Estimates, from a fitted model

Columns: ML-estimated band gap [electron-volts]; ML-estimated highest phonon frequency [THz]; ML-estimated point of fusion [K]
monoclinic NaAsSe3F6 (space group #12): 2.78 18.2 503
Mg0.16Cd0.84Te: 1.80 7.51 1239
V4Li2O11: 2.02 30.7 1002
In1.57Cu0.43Se2.3: 1.04 6.60 1221
Hf0.85Zr0.15Se2: 1.08 7.24 1646
Sc0.2In1.8Se3: 1.69 8.03 1211
Pb0.95Sr0.05S: 0.56 2.63 1347
RbMgNbWO7: 3.67 30.6 1510